Estimates for ideal, clean interfaces

surrogate r2SCAN+rVV10 predicts that Ag(111)/ZnTiO₃(0001) (remark: this method failed a lab check: work of separation) has an ideal work of separation of 1.1 J/m².

surrogate r2SCAN+rVV10 gives BeO(112̄0)/RbNdS₂(101̄4) an ideal work of separation of 0.53 J/m².

surrogate r2SCAN+rVV10 gives MoB(001)/Ge₂Sb₂Te₅(0001) (remark: this method failed a lab check: work of separation) an ideal work of separation of 1.02 J/m².

surrogate r2SCAN+rVV10 predicts that Fm-3m ZrB12(111) on R-3m Bi2GeTe4(0001) (remark: this method failed a lab check: work of separation) has an ideal work of separation of 1.13 J/m².

surrogate r2SCAN+rVV10 gives Fd-3m HfW2(111) on Pm-3m NdHg(110) an ideal work of separation of 3.31 J/m².

surrogate r2SCAN+rVV10 gives Co₂B(101)/HgF₂(110) (remark: this method failed a lab check: work of separation) an ideal work of separation of 2.41 J/m².

surrogate r2SCAN+rVV10 gives La(001) on Nb2C(01−12) (anti-CdI2 structure) (remark: this method has passed no lab check, and failed one on pairs that react) an ideal work of separation of 2.73 J/m².

surrogate r2SCAN+rVV10 predicts that P42/mnm RuO2(101) on I4/mcm W2B(001) has an ideal work of separation of 5 J/m².